Learned estimates of DFT results for known or invented materials.

When monolayer PdSe2 in contact with MoSi2(110) is calculated with ML-r²SCAN+rVV10 with HSE06 band edges (remark: this method failed a lab check), the n-type SBH is 0.82 eV.

We ran ML-r²SCAN+rVV10 with HSE06 band edges on monolayer SnSe2 in contact with Pd(100) (remark: this method failed a lab check) and found that its n-type SBH is 0.15 eV.

When monolayer PtS2 in contact with Au(100) is calculated with ML-r²SCAN+rVV10 with HSE06 band edges (remark: this method failed a lab check), the n-type SBH is 0.91 eV.

We ran ML-r²SCAN+rVV10 with HSE06 band edges on monolayer ZrSe3 on RuO2(110) (remark: this method failed a lab check) and found that its n-type SBH is 0.58 eV.

When monolayer SnO on TaSe2 is calculated with ML-r²SCAN+rVV10 with HSE06 band edges (remark: this method failed a lab check), the n-type SBH is 3.06 eV.

We ran ML-r²SCAN+rVV10 with HSE06 band edges on monolayer WSe2 in contact with Pt(100) (remark: this method failed a lab check) and found that its n-type SBH is 1.10 eV.

When monolayer SnS in contact with PdTe2 is calculated with ML-r²SCAN+rVV10 with HSE06 band edges (remark: this method failed a lab check), the n-type SBH is 1.31 eV.

When monolayer MoSSe (S side down) on WSi2(110) is calculated with ML-r²SCAN+rVV10 with HSE06 band edges (remark: this method failed a lab check), the n-type SBH is 0.44 eV.